Machine-learning estimates, not calculations

Compound	Case	Method	Remark	Result
2H-WS<sub>2</sub>	defect pair of tungsten-site carbon and tungsten-site magnesium (CW–MgW)	estimated HSE06	shallow levels aren't counted	acceptor level (0/1−) above E<sub>v</sub> 0.41 eV
tetragonal TiSrO<sub>3</sub>	defect pair of strontium-site germanium and oxygen-site nitrogen (GeSr–NO)	ML-estimated HSE06	-	complex binding energy (Ge<sub>Sr</sub><sup>×</sup> + N<sub>O</sub>′ ⇌ (Ge<sub>Sr</sub>-N<sub>O</sub>)′, positive = bound) 0.36 eV